formula	space group	functional	predicted band gap [eV]
K2(NO3)(N3)	Pmn21	ML-HSE06	3.8
CaZn(SO₄)₂	P3̄	ML-HSE06	7.2
GeTeS	I2₁2₁2₁	ML-DD-r2SCANH with spin-orbit coupling	1.7
GaSn2Br5	I4/mcm	ML-HSE06	2.9